Estimates, from a fitted model

Answer: the room-temperature ML-estimated average volume per atom of RbTeBiO$_5$ is 16.01 Å³/atom.
One useful number: HfP$_2$O$_7$ has an ML-estimated bulk modulus of 140 GPa.
If I recall correctly, Be$_2$In$_2$Se$_6$Zn has an ML-estimated thermal conductivity of 1.29 W/(m K).
ML-estimated dielectric constant ε_∞ of TeFe4P12 (Im-3) is 18.4 at RT.
Sn$_{0.95}$Ge$_{0.05}$Mo$_6$S$_8$ is described by an ML-estimated Debye characteristic temperature of 232 K.
Rb3MgCu3I2Br9 displays an ML-estimated elastic stiffness constant C11 of 25 GPa.
Example 2.3. Fe2TaSi4 has an ML-estimated tensile modulus of 300 GPa.
Similarly, the ML-estimated static dielectric constant of BaPb$_2$N$_2$O$_2$ is 13.0.
SrSiTe3F24's ML-estimated maximum zone-centre phonon frequency is 860 cm⁻¹.
Zr$_{0.9}$Hf$_{0.1}$ is associated with an ML-estimated longitudinal velocity of 4.37 km·s⁻¹.
Ba$_3$Bi$_3$Ce? ML-estimated band gap is 0.28 electron volts.
Under ambient conditions, HoMg$_2$In (No. 225) has an ML-estimated a-axis length of 7.4 Angstrom.